Surrogate-model predictions for possibly hypothetical materials (not calculations)

[ML-r²SCAN] amorphous Fe66B26N8 (remark: a learned potential made the glass): per-atom formation energy = -0.01 eV atom⁻¹
[ML-r2SCAN on a learned potential's paths] SrZn₄O₅ (R3m, #160), Zn vacancy hopping, ion charge: 2, path: the easiest: migration barrier E_m = 1.01 eV
[ML-r2SCAN+rVV10] ZnIn2SnP4 (I-42m), (001) surface: VBM depth below vacuum = 5.13 eV
[ML-r2SCAN+rVV10 with HSE06 band edges] V₂O₅ (Cmcm, #63), Hᵢ (remark: further charges may be stable): (+/0) charge transition level above the VBM = 2.77 eV
[ML-r²SCAN] Ba₅Al₂S₈ (Cmce, #64): average linear thermal expansivity at T = 300 K = 15.6 ppm/K
[ML-r²SCAN] Ru₂PdGa₃ (Cmmm, #65): ħω_p = 4.82 eV
[ML-r²SCAN] LaCoSi₆RhO (F4̄3m, #216): heat of formation = -0.78 eV atom⁻¹
[ML-r2SCAN+rVV10] LaCaAgBi (F4̄3m, #216) (remark: without LO-TO splitting): highest Γ-point phonon frequency = 137 1/cm
[ML-r2SCAN+rVV10 with HSE06 band edges] I-42d CuInSe2(110) on Fm-3m K2PdCl6(110): band offset VBM(CuInSe₂) − VBM(K₂PdCl₆) = 1.61 eV
[ML-HSE06 + spin-orbit coupling] In₀.₃₇₅Ga₀.₆₂₅As₀.₈₇₅Sb₀.₁₂₅/InGaAs (In content 12.5%) on a (001) GaAs substrate (remark: this method failed a lab check): band offset CBM(In₀.₁₂₅Ga₀.₈₇₅As) − CBM(In₀.₃₇₅Ga₀.₆₂₅As₀.₈₇₅Sb₀.₁₂₅) = 0.17 eV
[ML-r2SCAN+rVV10] Ag₂InGaTe₄ (001) surface (I4̄2m, #121), from the bulk band edges: VBM depth below vacuum = 4.74 eV
[ML-r2SCAN and r2SCAN+rVV10] SrCa2SnTe4 (P2/m): ion-clamped dielectric constant = 7.66
[ML-r²SCAN] a-SiO₂/a-HfO₂ heterostructure with a ternary oxide interlayer of 75 cation% B and 25 cation% In (remark: a learned potential made the glass; this method failed a lab check; the HfO2 is largely crystalline): shift in threshold voltage = -0.127 V
[ML-r²SCAN] ZnGe₂ (Pnnm, #58): bulk modulus B_0 = 67 GPa
[ML-r2SCAN with HSE06's shift] amorphous Hf83Ti17 oxide (remark: a learned potential made the glass; this method failed a lab check): predicted Tauc bandgap E_g = 4.33 eV
[ML-r²SCAN] La2Cr3PPt16 (P3m1), neutral Pt vacancy, Pt-rich: formation enthalpy = 0.59 eV
[ML-r2SCAN+rVV10] Si₃BP₅ (P1, #1): predicted band gap = 0.58 eV
[ML-r2SCAN+rVV10 with HSE06 band edges] Au(111) bonded to BeO(101̄0): E_c − E_F at the interface = 5.92 eV
[ML-GW (G0W0@r2SCAN)] C₁₃H₁₉ClO₄ (P2₁, #4): predicted band gap = 7.24 eV
[ML-r2SCAN+rVV10] RbH (Pm-3m): hole mass = 0.72 m0
[ML-r²SCAN] Zr2Ti11HN14 (I-4): ħω_p = 4.42 eV
[ML-r2SCAN+rVV10] tetragonal TaO₂(100) with a fcc Al(110) overlayer (remark: this method failed a lab check): work of separation per unit area = 1.33 J/m²
[ML-r2SCAN+rVV10] amorphous Hf92Si8 oxynitride with 40% N (remark: a learned potential made the glass): per-atom formation energy = -2.83 eV atom⁻¹
[ML-r2SCAN+rVV10] Cmcm Ta3N5(001) on I41md NbP(103) (remark: this method failed a lab check): work of separation per unit area = 1.51 J/m²
[ML-r2SCAN+rVV10 with HSE06 band edges] hexagonal MoN(101̄0) contact to rhombohedral CsICl₂(0001), fit 2 (remark: this method failed a lab check): E_c − E_F at the interface = 1.56 eV
[ML-r2SCAN+rVV10 with HSE06 band edges] Fe(110) bonded to Y₂Si₂O₇(110): E_c − E_F at the interface = 2.20 eV
[ML-r²SCAN] K₂ZnTiSe₄ (I4̄2m, #121): conduction-band effective mass = 1.58 m0
[an ML model of the study of a defect (r2SCAN, against HSE06's band edges, with one trapped carrier's self-interaction removed)] BaSe₂O₆ (Pbca, #61), Cs_Ba (remark: further charges may be stable): E_form (mid-gap Fermi level, growth conditions favoring the defect) = 0.33 eV
[ML-r2SCAN+rVV10] Y₂Zr₁₅Sc₆B₂₄C₁₁ (P3̄m1, #164): predicted band gap = 0.00 eV
[ML-r2SCAN+rVV10 with HSE06 band edges] AuAl₂(111) contact to WSSe monolayer (Se side down) (remark: this method failed a lab check): E_c − E_F at the interface = 0.86 eV
[ML-r2SCAN and r2SCAN+rVV10] BaCaPb2Se4 (P1): static k value = 37.1
[ML-r2SCAN+rVV10] NaLiInAgI₈ (P2₁/c, #14): rigidity modulus = 6.5 GPa